BaGeO2(CN2) in #8 / ML-PBE0 (remark: without LO-TO splitting) / highest phonon wavenumber at q = 0 (without LO–TO splitting) 2279 cm⁻¹
NaBiTi2O2F8 in C2 / ML-r²SCAN (remark: without LO-TO splitting) / highest phonon wavenumber at q = 0 (without LO–TO splitting) 860 cm⁻¹